Surrogate-model predictions

1. P4/mbm Hf3Si2(100) on P41212 Ti5Si4(101): ML-predicted r2SCAN+rVV10 work per unit area to separate the interface into two free surfaces 3.8 J m-2
2. film of Pd2B(110) [Pnnm] on BiO2(111) [C2/c]: ML-predicted r2SCAN+rVV10 (remark: this method failed a lab check: work of separation) work per unit area to separate the interface into two free surfaces 1.9 J m-2
3. film of Hf3Te2(001) [I4/mmm] on ZnCl2(100) [Pna21]: ML-predicted r2SCAN+rVV10 (remark: this method failed a lab check: work of separation) work per unit area to separate the interface into two free surfaces 0.3 J m-2
4. film of CaMg2Bi2(0001) [P-3m1] on RbSmS2(0001) [R-3m]: ML-predicted r2SCAN+rVV10 work per unit area to separate the interface into two free surfaces 0.2 J m-2